ML estimates for possibly hypothetical materials.

With ML-r2SCAN, we obtain for TiIr2Cd8 (Immm) a reflectance (dip in reflectance) of 51.1 %.